Machine-learning estimates, not calculations

Sc(0001) on MgTiO3(0001) (ilmenite structure) was studied in ML-r²SCAN+rVV10 (remark: this method failed a lab check: a work of adhesion's change between two substrates), where its work of separation equals 2.63 J/m².

Within ML-r²SCAN+rVV10, CuPd(110) on BaO-ended BaTiO3(001) (cubic perovskite structure) (remark: this method failed a lab check: a work of adhesion's change between two substrates) is found to have a work of separation of 0.85 J/m².

Within ML-r²SCAN+rVV10, rhombohedral Bi4Se3(0001) on a tetragonal La2O2Te(102) substrate (remark: this method failed a lab check: work of separation) is found to have a work of separation of 0.48 J/m².

Within ML-r²SCAN+rVV10, tetragonal CoSn2(110) on an α-W(100) substrate is found to have a work of separation of 4.12 J/m².

Within ML-r²SCAN+rVV10, hexagonal HfB2(11-20) on a body-centered cubic V(100) substrate is found to have a work of separation of 5.18 J/m².

monoclinic LaNbO4(110) on a trigonal CaMg2As2(10-11) substrate was studied in ML-r²SCAN+rVV10, where its work of separation equals 0.83 J/m².

Within ML-r²SCAN+rVV10, Fm-3m SrF2(110) on I4mm Pb2ZrTiO6(110) [perovskite (100)] is found to have a work of separation of 1.41 J/m².

Within ML-r²SCAN+rVV10, cubic Ca(111) on a rhombohedral Ba3As2O8(0001) substrate (remark: this method failed a lab check: work of separation) is found to have a work of separation of 0.61 J/m².

Within ML-r²SCAN+rVV10, hexagonal HfB2(11-20) on a hexagonal Pd2Ge(10-10) substrate is found to have a work of separation of 3.38 J/m².

Within ML-r²SCAN+rVV10, Pd(111) on top of RuB2(110) (ruthenium diboride structure) (remark: this method has passed no lab check, and failed one on pairs that react) is found to have a work of separation of 4.22 J/m².

NaCl-type NdTe(100) on a cubic CdTe(100) substrate was studied in ML-r²SCAN+rVV10 (remark: this method failed a lab check: work of separation), where its work of separation equals 0.88 J/m².

Within ML-r²SCAN+rVV10, L12 Ni3Si(100) on a hexagonal MoC(10-10) substrate is found to have a work of separation of 5.56 J/m².

Within ML-r²SCAN+rVV10, Fm-3m Au(110) on P-43m Cu3NbSe4(110) (remark: this method failed a lab check: work of separation) is found to have a work of separation of 1.15 J/m².

Within ML-r²SCAN+rVV10, orthorhombic NiSi(001) on a Nowotny–Juza LiZnN(110) substrate (remark: this method failed a lab check: work of separation) is found to have a work of separation of 3.34 J/m².

hexagonal MnTe(10-12) on a cubic ZnS(110) substrate was studied in ML-r²SCAN+rVV10, where its work of separation equals 0.39 J/m².

trigonal Ti2O(0001) on a tetragonal Ga2Te5(101) substrate was studied in ML-r²SCAN+rVV10 (remark: this method failed a lab check: work of separation), where its work of separation equals 3.32 J/m².

hexagonal TiB2(10-12) on a tetragonal SrNb4O6(001) substrate was studied in ML-r²SCAN+rVV10, where its work of separation equals 2.64 J/m².

orthorhombic Gd3NbO7(010) on a tetragonal Ba3SiO5(001) substrate was studied in ML-r²SCAN+rVV10, where its work of separation equals 1.21 J/m².

cubic Ca(111) on a hexagonal NiSb(10-10) substrate was studied in ML-r²SCAN+rVV10, where its work of separation equals 2.1 J/m².

Within ML-r²SCAN+rVV10, Pt3Sn(111) on top of MgO(001) (rock salt structure) (remark: this method failed a lab check: a work of adhesion's change between two substrates) is found to have a work of separation of 0.83 J/m².

Fm-3m NbN(100) on P63/mmc AlTi4N3(0001) was studied in ML-r²SCAN+rVV10, where its work of separation equals 3.99 J/m².

4H SiC(0001)B on a hexagonal WS2(0001) substrate was studied in ML-r²SCAN+rVV10, where its work of separation equals 0.57 J/m².

D8m W5Si3(100) on a cubic MgAg(110) substrate was studied in ML-r²SCAN+rVV10, where its work of separation equals 2.14 J/m².

Within ML-r²SCAN+rVV10, P63/mmc Ho(0001) on P-3m1 SrMg2Sb2(0001) (remark: this method failed a lab check: work of separation) is found to have a work of separation of 1.61 J/m².